Machine-learning estimates for known or invented materials (not calculations)

With ML-r²SCAN+rVV10, we obtain for bilayer TiNbSe₄ (remark: this method failed a lab check) a reversible work of separation per unit interface area of 0.356 J m⁻².